Machine-learning estimates, not calculations

With ML-estimated r2SCAN+rVV10, we obtain for PdTe₂ (0001) [P3̄m1] covered by WC (112̄0) [P6̄m2] a work of separation of 1.82 J/m².

Calculations on Ta₂O₅ (110) [C2/c] covered by YOF (0001) [R3̄m] with ML-estimated r2SCAN+rVV10 yield a work of separation of 0.78 J/m².

With ML-estimated r2SCAN+rVV10, we obtain for LuNbO₄ (110) [C2/c] covered by LiPb (101̄1) [R3̄m] (remark: this method failed a lab check: work of separation) a work of separation of 1.38 J/m².

Calculations on NbAu₂ (101̄0) [P6/mmm] covered by Ta₂C (011̄1) [P3̄m1] with ML-estimated r2SCAN+rVV10 yield a work of separation of 4.77 J/m².

With ML-estimated r2SCAN+rVV10, we obtain for Ti₅Se₄ (110) [I4/m] covered by TaSi₂ (0001) [P6₄22] a work of separation of 1.81 J/m².

Calculations on BaCu₂Se₂ (100) [Pnma] covered by Pt (111) [Fm3̄m] with ML-estimated r2SCAN+rVV10 (remark: this method failed a lab check: work of separation) yield a work of separation of 2.27 J/m².

With ML-estimated r2SCAN+rVV10, we obtain for NiSb (101̄0) [P6₃/mmc] covered by Hf₂Si (101) [I4/mcm] a work of separation of 2.81 J/m².

Calculations on Pnma SrHfO3(010) on Pm-3m PbTiO3(110) with ML-estimated r2SCAN+rVV10 yield a work of separation of 1.6 J/m².